Calculated results with some random noise added

Formula & Case & Method & Pair binding energy at total charge +1 [eV] \\
\hline
monoclinic HfO2 & extra Li atom between lattice sites immediately neighbouring substitutional Y on the Hf site & approximate HSE06 & -0.07 \\